Surrogate-model predictions

Hf(0001) on a ZrO2(110) (polar orthorhombic hafnia type) substrate | ML-estimated r²SCAN+rVV10 (remark: this method failed a lab check: a work of adhesion's change between two substrates) | work of separation: 2.41 J/m²
CdF2(111) on top of LiZnN(110) | ML-estimated r²SCAN+rVV10 | work of separation: 1.51 J/m²
Li(110) on Hf-ended HfB2(0001) (aluminium diboride structure) | ML-estimated r²SCAN+rVV10 (remark: this method has passed no lab check, and failed one on pairs that react) | work of separation: 2.17 J/m²
Y(0001) on an orthorhombic perovskite-structured YAlO3(010) substrate | ML-estimated r²SCAN+rVV10 (remark: this method failed a lab check: a work of adhesion's change between two substrates) | work of separation: 3.16 J/m²
Cr(110) on a HfO2(210) (polar orthorhombic hafnia type) substrate | ML-estimated r²SCAN+rVV10 (remark: this method failed a lab check: a work of adhesion's change between two substrates) | work of separation: 1.74 J/m²
PdCu3(100) on top of Nb3Al2C(100) | ML-estimated r²SCAN+rVV10 | work of separation: 3.83 J/m²
InBi(001) on top of Na2PtO2(001) | ML-estimated r²SCAN+rVV10 (remark: this method failed a lab check: work of separation) | work of separation: 0.41 J/m²
P63/mmc Co(10-11) on I4/mmm Ba2ZrS4(001) | ML-estimated r²SCAN+rVV10 (remark: this method failed a lab check: work of separation) | work of separation: 1.35 J/m²
RuB2(110) on top of Mo3Al2C(110) | ML-estimated r²SCAN+rVV10 | work of separation: 3.92 J/m²
F-43m InP(110) on P4/nmm ThOS(001) | ML-estimated r²SCAN+rVV10 | work of separation: 0.65 J/m²
HoTe(100) on top of BaAgP(10-12) | ML-estimated r²SCAN+rVV10 (remark: this method failed a lab check: work of separation) | work of separation: 0.95 J/m²
Pnnm CuSe2(010) on Pnnm OsP2(010) | ML-estimated r²SCAN+rVV10 (remark: this method failed a lab check: work of separation) | work of separation: 1.65 J/m²
NbGa3(101) on top of Ta5N6(10-10) | ML-estimated r²SCAN+rVV10 | work of separation: 3.36 J/m²
Cr(110) on top of YB6(110) | ML-estimated r²SCAN+rVV10 | work of separation: 3.64 J/m²
Nb5B6(010) on top of YSi(010) | ML-estimated r²SCAN+rVV10 | work of separation: 2.38 J/m²
CoCr2O4(110) on top of AlInAs2(100) [zincblende (110)] | ML-estimated r²SCAN+rVV10 | work of separation: 1.96 J/m²
P42/mnm ZnF2(100) on P42/mnm SnO2(100) | ML-estimated r²SCAN+rVV10 | work of separation: 2.4 J/m²
Pm-3m NdB6(111) on Pm-3m YbIn(111) | ML-estimated r²SCAN+rVV10 | work of separation: 1.69 J/m²
CuScO2(11-20) on top of CuGaS2(101) | ML-estimated r²SCAN+rVV10 | work of separation: 1.12 J/m²
Cmc21 Ag5SbS4(110) on I-42d AgInSe2(101) | ML-estimated r²SCAN+rVV10 | work of separation: 0.46 J/m²
IrO2(100) on top of Cu3TaSe4(110) | ML-estimated r²SCAN+rVV10 (remark: this method failed a lab check: work of separation) | work of separation: 1.37 J/m²
AlGaN2(100) [wurtzite (11-20)] on top of TaON(100) | ML-estimated r²SCAN+rVV10 | work of separation: 3.5 J/m²
InTaO4(010) on top of HfO2(001) (Pbca) | ML-estimated r²SCAN+rVV10 | work of separation: 2.64 J/m²
NbB2(10-11) on top of TlI(001) | ML-estimated r²SCAN+rVV10 (remark: this method failed a lab check: work of separation) | work of separation: 0.6 J/m²